Estimates from a network trained on simulations for materials that may not exist (not calculations)

Crystal & Symmetry & System & Functional & Remark & Result \\
\hline
HfV12Cu18S29 & Pca21 & Mo on V's site, in the growth that favours it most & ML-r2SCAN with HSE06 band edges & further charges may be stable & formation energy with Fermi level in mid gap 0.56 eV \\
ZnP2O6 & C2/c & Li on Zn's site, in the growth that favours it most & ML-r2SCAN with HSE06 band edges & further charges may be stable & formation energy with Fermi level in mid gap -0.42 eV \\
ScOBr (scandium oxybromide) & P4/nmm & Se incorporated on the Br sublattice (SeBr) & an ML model of the study of a defect (r2SCAN, against HSE06's band edges, with one trapped carrier's self-interaction removed) & further charges may be stable & defect's formation energy in mid-gap, under the growth that favours it 0.81 eV \\
InGa3P4 & P-43m & interstitial Li, in the growth that favours it most & ML-r2SCAN with HSE06 band edges & further charges may be stable & formation energy with Fermi level in mid gap 0.56 eV \\
Al₄PbO₈ & C2/m & Pb-on-Al antisite defect (PbAl), under the most favorable growth conditions for the defect & ML-r2SCAN with HSE06 band edges & further charges may be stable & formation energy with Fermi level in mid gap 1.49 eV \\
Cd₄ZnS₅ & R3m & N incorporated on the S sublattice (NS), under the most favorable growth conditions for the defect & ML-r2SCAN with HSE06 band edges & further charges may be stable & formation energy with Fermi level in mid gap 2.84 eV \\
Y3Al5O12 & Ia-3d & interstitial Cl & an ML model of the study of a defect (r2SCAN, against HSE06's band edges) & further charges may be stable & defect's formation energy in mid-gap, under the growth that favours it 6.55 eV \\
CsNaTe & P4/nmm & I incorporated on the Te sublattice (ITe), under the most favorable growth conditions for the defect & ML-r2SCAN+rVV10 with HSE06 band edges & further charges may be stable & formation energy with Fermi level in mid gap -0.48 eV \\
CaMg₂N₂ (calcium magnesium nitride) & P3̄m1 & B incorporated on the N sublattice (BN), under the most favorable growth conditions for the defect & ML-r2SCAN with HSE06 band edges & further charges may be stable & formation energy with Fermi level in mid gap 3.85 eV \\
Lu₃Al₅O₁₂ garnet & - & Al vacancy defect (VAl), under the most favorable growth conditions for the defect & ML-r2SCAN with HSE06 band edges & further charges may be stable & formation energy with Fermi level in mid gap 2.42 eV \\
Sn6S7 & P21/m & Zn on S's site, in the growth that favours it most & ML-r2SCAN with HSE06 band edges & further charges may be stable & formation energy with Fermi level in mid gap 1.78 eV \\
CdHg₂Te₃ & Cc & H interstitial (Hᵢ) & an ML model of the study of a defect (r2SCAN+rVV10, against HSE06's band edges) & further charges may be stable & defect's formation energy in mid-gap, under the growth that favours it 1.34 eV \\
AlGeO₃ & C2/m & C incorporated on the O sublattice (CO), under the most favorable growth conditions for the defect & ML-r2SCAN with HSE06 band edges & further charges may be stable & formation energy with Fermi level in mid gap 5.21 eV \\
zinc-blende magnesium telluride & - & Li interstitial (Liᵢ), under the most favorable growth conditions for the defect & ML-r2SCAN+rVV10 with HSE06 band edges & further charges may be stable & formation energy with Fermi level in mid gap -0.10 eV \\
Zr₃GeO₈ & I4̄2m & Zr-on-Ge antisite defect (ZrGe), under the most favorable growth conditions for the defect & ML-r2SCAN with HSE06 band edges & further charges may be stable & formation energy with Fermi level in mid gap 0.46 eV \\
AlZn₃Sn₂Bi₃Te₁₁ & R3̄m & Mn incorporated on the Sn sublattice (MnSn), under the most favorable growth conditions for the defect & ML-r2SCAN with HSE06 band edges & further charges may be stable & formation energy with Fermi level in mid gap -0.03 eV \\
TlBO₃ & Pnma & H incorporated on the O sublattice (HO), under the most favorable growth conditions for the defect & ML-r2SCAN with HSE06 band edges & further charges may be stable & formation energy with Fermi level in mid gap 0.51 eV \\
Mg₂ZnTe₃ & Cc & F incorporated on the Te sublattice (FTe), under the most favorable growth conditions for the defect & ML-r2SCAN+rVV10 with HSE06 band edges & further charges may be stable & formation energy with Fermi level in mid gap 1.85 eV \\
Al4As3P & Pmm2 & P on Al's site, in the growth that favours it most & ML-r2SCAN+rVV10 with HSE06 band edges & further charges may be stable & formation energy with Fermi level in mid gap 1.95 eV \\
InAlAs2 & I-42d & Rh on Al's site, in the growth that favours it most & ML-r2SCAN+rVV10 with HSE06 band edges & further charges may be stable & formation energy with Fermi level in mid gap 2.49 eV \\
MgMoO₄ (magnesium molybdate) & C2/m & Si interstitial (Siᵢ) & an ML model of the study of a defect (r2SCAN, against HSE06's band edges) & further charges may be stable & defect's formation energy in mid-gap, under the growth that favours it 2.89 eV \\
Mg₂CdSeS₂ & Cmc2₁ & H interstitial (Hᵢ) & an ML model of the study of a defect (r2SCAN+rVV10, against HSE06's band edges) & further charges may be stable & defect's formation energy in mid-gap, under the growth that favours it 1.64 eV \\
AgGaTeSe & I2₁2₁2₁ & O interstitial (Oᵢ) & an ML model of the study of a defect (r2SCAN+rVV10, against HSE06's band edges) & further charges may be stable & defect's formation energy in mid-gap, under the growth that favours it 1.66 eV \\
ScN (scandium mononitride) & Fm3̄m & Zn incorporated on the Sc sublattice (ZnSc), under the most favorable growth conditions for the defect & ML-r2SCAN with HSE06 band edges & further charges may be stable & formation energy with Fermi level in mid gap 2.20 eV \\